According to ML-HSE06 with spin–orbit coupling, GaAsSb (56.25% Sb)/Al0.1875Ga0.8125As0.8125Sb0.1875 on Si0.59Ge0.41(001) (remark: this method failed a lab check) has an electron barrier from the first layer into the second of 0.0 eV.

According to ML-HSE06 with spin–orbit coupling, In0.1875Al0.375Ga0.4375As/AlAs0.375Sb0.625 on InP(001) (remark: this method failed a lab check) has an electron barrier from the first layer into the second of 0.4 eV.

At the ML-HSE06 with spin–orbit coupling level, AlAsP (6.25% P)/Hg0.5Zn0.25Mg0.25Se on InP(001) (remark: this method failed a lab check) shows an electron barrier from the first layer into the second of -0.9 eV.

At the ML-HSE06 with spin–orbit coupling level, GaSb/AlAs0.5625Sb0.4375 on InAs(001) (remark: this method failed a lab check) shows an electron barrier from the first layer into the second of 0.0 eV.

At the ML-HSE06 with spin–orbit coupling level, silicon/HgZnS (62.5% Hg) on Si(001) (remark: this method failed a lab check) shows an electron barrier from the first layer into the second of -0.6 eV.

According to ML-HSE06 with spin–orbit coupling, SiGe (34.375% Ge)/gallium phosphide on In0.125Ga0.875As(001) (remark: this method failed a lab check) has an electron barrier from the first layer into the second of 0.4 eV.

According to ML-HSE06 with spin–orbit coupling, Hg0.125Zn0.875S0.6875Te0.3125/GaAsSb (50% Sb) on GaAs(110) (remark: this method failed a lab check) has an electron barrier from the first layer into the second of 0.1 eV.

According to ML-HSE06 with spin–orbit coupling, gallium arsenide/InAlP (87.5% In) on AlAs0.4375P0.5625(001) (remark: this method failed a lab check) has an electron barrier from the first layer into the second of -0.1 eV.

At the ML-HSE06 with spin–orbit coupling level, ZnCdSe (56.25% Zn)/In0.6875Al0.3125As0.625P0.375 on GaAs(001) (remark: this method failed a lab check) shows an electron barrier from the first layer into the second of 0.3 eV.

According to ML-HSE06 with spin–orbit coupling, In0.4375Ga0.5625As0.8125P0.1875/cadmium sulfide on InP(001) (remark: this method failed a lab check) has an electron barrier from the first layer into the second of 0.0 eV.

At the ML-HSE06 with spin–orbit coupling level, CdS0.375Se0.625/AlSb on In0.75Al0.25P(001) (remark: this method failed a lab check) shows an electron barrier from the first layer into the second of 0.9 eV.

At the ML-HSE06 with spin–orbit coupling level, AlGaSb (31.25% Al)/GaAsSb (87.5% Sb) on AlSb(001) (remark: this method failed a lab check) shows an electron barrier from the first layer into the second of -0.4 eV.

At the ML-HSE06 with spin–orbit coupling level, SiGe (12.5% Ge)/Si0.71875Ge0.1875Sn0.09375 on Ge(110) (remark: this method failed a lab check) shows an electron barrier from the first layer into the second of 0.2 eV.

According to ML-HSE06 with spin–orbit coupling, Hg0.1875Zn0.8125S0.4375Se0.5625/Zn0.875Mg0.125Se on GaAs(001) (remark: this method failed a lab check) has an electron barrier from the first layer into the second of 0.4 eV.

At the ML-HSE06 with spin–orbit coupling level, Si0.90625Ge0.0625Sn0.03125/SiGe (93.75% Ge) on GaAs0.75Sb0.25(110) (remark: this method failed a lab check) shows an electron barrier from the first layer into the second of 0.2 eV.

At the ML-HSE06 with spin–orbit coupling level, In0.6875Ga0.3125As/In0.375Al0.4375Ga0.1875Sb on GaSb(001) (remark: this method failed a lab check) shows an electron barrier from the first layer into the second of 1.2 eV.

According to ML-HSE06 with spin–orbit coupling, cadmium sulfide/InAsP (37.5% P) on GaAs0.375Sb0.625(001) (remark: this method failed a lab check) has an electron barrier from the first layer into the second of -0.1 eV.

At the ML-HSE06 with spin–orbit coupling level, Hg0.0625Zn0.9375Se0.5Te0.5/In0.9375Al0.0625As0.3125P0.6875 on InP(110) (remark: this method failed a lab check) shows an electron barrier from the first layer into the second of -0.5 eV.

According to ML-HSE06 with spin–orbit coupling, In0.625Ga0.375As0.875P0.125/In0.125Ga0.875As0.4375Sb0.5625 on InP(001) (remark: this method failed a lab check) has an electron barrier from the first layer into the second of 0.4 eV.

According to ML-HSE06 with spin–orbit coupling, InAlP (50% In)/GaAsSb (87.5% Sb) on GaAs(001) (remark: this method failed a lab check) has an electron barrier from the first layer into the second of 0.1 eV.

At the ML-HSE06 with spin–orbit coupling level, In0.4375Ga0.5625As0.4375Sb0.5625/AlAs0.0625Sb0.9375 on In0.5Al0.5As(001) (remark: this method failed a lab check) shows an electron barrier from the first layer into the second of 0.5 eV.

At the ML-HSE06 with spin–orbit coupling level, Hg0.1875Zn0.625Cd0.1875S0.4375Se0.5625/GaAsP (37.5% P) on GaAs(001) (remark: this method failed a lab check) shows an electron barrier from the first layer into the second of 0.6 eV.

According to ML-HSE06 with spin–orbit coupling, InGaAs (87.5% In)/InAlAs (25% In) on InP(001) (remark: this method failed a lab check) has an electron barrier from the first layer into the second of 1.0 eV.

At the ML-HSE06 with spin–orbit coupling level, Si0.84375Ge0.15625/Al0.6875Ga0.3125Sb on InP(001) (remark: this method failed a lab check) shows an electron barrier from the first layer into the second of 0.8 eV.